Approximate values: calculated results with some random noise added.

For the metastable (+3/+2) defect level above the top of the valence band of Cl substituting for O next to F substituting for O in m-zirconium oxide, approximate HSE06 yields 0.16 eV.
Note that the approximate r²SCAN+rVV10 with HSE06 band edges electron barrier from WSe2 into InOBr for a bilayer with InOBr on top of WSe2 is -1.22 eV.
The approximate HSE06 result for the (+1/0) defect level below the bottom of the conduction band of Be substituting for Ga next to Hf substituting for Ga in beta-gallia (C2/m) is 3.02 eV.
The approximate HSE06 prediction for the (+2/+1) defect level above the top of the valence band of F substituting for O next to Hf substituting for Al in sapphire (aluminium oxide) is about 5.79 eV.
Using approximate r2SCAN, we find that the shift in band alignment of GaAs with respect to germanium for O as an interstitial at the interface of GaAs on Ge(001) (1.55×10¹⁴ per cm²) (remark: a nearly equal site gives another shift) is 0.0 eV.
The approximate HSE06 number for the metastable (0/−1) defect level below the bottom of the conduction band of O on P's site next to Zn on Ga's site in zinc-blende GaP (F-43m) is about 0.4 eV.
The approximate HSE06 functional places the (+2/0) defect level below the bottom of the conduction band for Se substituting for As next to Si substituting for Ga in zinc-blende gallium(III) arsenide at 0.22 eV.
For the upper bound on the 3D migration barrier of interstitial K diffusion in tetragonal stannous oxide (q = +1), approximate r2SCAN yields about 1.15 eV.
Going by approximate dielectric-dependent hybrid with spin–orbit coupling, the hole barrier from LaGa0.75Sc0.25O3 into Ba0.5Sr0.5TiO3 for LaGa0.75Sc0.25O3/Ba0.5Sr0.5TiO3 on SrTiO3(001) should be -0.56 eV.
For B substituting for Ge or Si at the Si0.5Ge0.5/Si(111) heterointerface (1.95×10¹⁴ per cm²) (remark: the alloy is an ordered stand-in), the approximate r2SCAN interfacial segregation energy (Si bulk reference) is about -0.28 eV.
Question: For In-doped a-Hf0.50Si0.50/Si contact sample 4 (dopant on Si site 4, layer 2, coordination: 1 Hf + 4 Si), what is the E_seg relative to the bulk in approximate r²SCAN (VASP, relaxed, k points: 4, spin orbit: False)? Answer: -1.54 eV.
According to approximate r²SCAN with HSE06 band edges, the electron injection barrier for VAu2 on an InAlAs2(001) substrate (remark: this method failed its lab check) equals about 0.6 eV.
Based on approximate r2SCAN, the lowest total energy found for defects 4.81 Å apart minus that of the nearest pair in the +1 charge state for Y substituting for Zr next to a missing O atom in monoclinic zirconium oxide is estimated at 0.3 eV.
